Estimates, from a fitted model

Datasheet — Sr2HfSnO6
ML-estimated band-gap energy ........ 4.60 eV
ML-estimated band-gap energy of Sb1.98P0.02Te2O is 0.83 eV at RT.
Hi all, just a reminder that the ML-estimated band gap of Zn2SbAs0.3N2.7 is 1.96 eV.
Q: What is the ML-estimated energy gap of RbZn2B5I2O9?
A: 5.41 eV.
Right, the ML-estimated fundamental band gap of Ca2ZrCr2Mo2O16 is 2.7 eV.
The ML-estimated band gap of I4/mmm Rb2NaTlBr6 is on the order of 2.39 eV.
-- ML-estimated band gap E_g of SmSbO4 is 4.4 eV
"LiMgP0.94V0.06O4","ML-estimated band gap","4.5 eV"
Rb2Hg3Se4 has a room-temperature ML-estimated band-gap energy of 1.83 eV.
The ML-estimated band gap of Cs0.94Li0.06CuBr3 is roughly 1.45 eV.
Working with RbSiDyS4? Remember its ML-estimated bandgap is 3.6 eV.
CaCuTeCl (room temperature) — ML-estimated bandgap: 2.26 eV